| crystal | symmetry | method | polaron binding energy for electrons [meV] |
|---|---|---|---|
| NaCl-type TmN | - | ML-r²SCAN | 42 |
| WSn<sub>2</sub>Ba<sub>3</sub>O<sub>9</sub> | Immm, No. 71 | ML-r²SCAN | 169 |